{"compound": "Ca3BiN", "space_group": "Pm-3m", "system": "native Ca interstitial", "method": "ML-HSE06 hybrid DFT", "remark": "further charges may be stable", "donor level (0/+) above Ev [eV]": 1.0}
{"compound": "C14H8Cu2Se6O", "space_group": "C2/c", "system": "C vacancy", "method": "ML-HSE06 hybrid DFT", "remark": "further charges may be stable", "acceptor level (-/0) above Ev [eV]": 1.2}
{"compound": "Cd2InGaS4", "space_group": "I-4", "method": "ML-r2SCAN+rVV10", "shear modulus [GPa]": 15}
{"compound": "BaSrBi6Te2I2O8", "space_group": "P-1", "system": "(001) surface", "method": "ML-r2SCAN meta-GGA", "ionization energy [eV]": 5.6}
{"compound": "Y8NiIn3", "space_group": "P6_3mc", "system": "(10-10) surface", "method": "ML-GGA-PBEsol", "electron work function [eV]": 3.3}
{"compound": "C16H30In2N2O2", "space_group": "P-1", "method": "ML-r2SCAN+rVV10", "hole eff. mass [m_e]": 7}
{"compound": "Mg3Sn on a SiO2 substrate", "method": "ML-r2SCAN meta-GGA", "remark": "a learned potential made the glass", "unrelaxed W_sep [J/m^2]": 1.0}
{"compound": "Ba0.5Pb0.5ZrO3/BaHf0.5Sn0.5O3 heterostructure on a (001) LaInO3 substrate", "method": "an ML model of a dielectric-dependent hybrid + spin-orbit coupling", "remark": "this method failed a lab check", "CBO (BaHf0.5Sn0.5O3 − Ba0.5Pb0.5ZrO3) [eV]": 1.4}